Machine-learning estimates, not calculations

We ran estimated HSE06 on substitutional La on the Hf site and a single Be interstitial on neighbouring sites in polar orthorhombic HfO2 (remark: shallow levels aren't counted) and found that its position of the +1/-1 level above the VBM is 4.42 eV.
When the Ag_Zr-Ga_Zr pair in m-ZrO2 is calculated with ML-estimated HSE06, the binding energy (Fermi level at the conduction band's bottom) is -0.17 eV.
When Ti on the Si sublattice as a nearest neighbour of substitutional Ti on the Si site in 4H-SiC is calculated with estimated HSE06 (remark: shallow levels aren't counted), the 0/-1 level relative to the VBM is 2.85 eV.
When K replacing a Ga atom beside a Cd_Ga substitution in wurtzite GaN is calculated with surrogate HSE06 (remark: shallow levels aren't counted), the transition level above valence band (0/-1) is 0.87 eV.